Estimates, from a fitted model

# ML-estimated specific resistance [microhm-centimetres]; ML-estimated highest Γ-point phonon frequency [cm^-1]; ML-estimated enthalpy of formation [eV/atom]; ML-estimated modulus of rigidity [GPa]; ML-estimated mean atomic volume [Å³]
GaMo2P5 = 140 474 -0.51 91 15.73
Ni3O2Te = 54 474 -0.79 41.6 12.38
rhombohedral Al2AgSn (R-3m) = 13 272 -0.04 25.0 19.75
Pr6Mg23As = 80 273 -0.22 21.2 25.7
HfSi2Ru = 150 428 -0.8 102 14.90
P3Fe2 = 140 498 -0.46 134 12.58
Ta8O = 63 436 -0.46 83 16.74
DyMgCo = 80 262 -0.17 26.3 20.9